Neural-network predictions for materials that may not exist (not first-principles results):

With ML-r2SCAN, we obtain for Ag3Au3Ni2 in Cmcm a resistivity times mean free path along worst axis of 15.8 ×10⁻¹⁶ Ω m².
With ML-r2SCAN, we obtain for SnNiAl₂ in P2₁/m a resistivity times mean free path along worst axis of 17.4 ×10⁻¹⁶ Ω m².